# Machine-learning estimates for known or invented materials

| Crystal | Symmetry | Case | Theory | Ionization potential [eV] |
|---|---|---|---|---|
| (011̄5) RbTlO₂ surface | #166 | from the bulk band edges | ML-r2SCAN | 4.23 |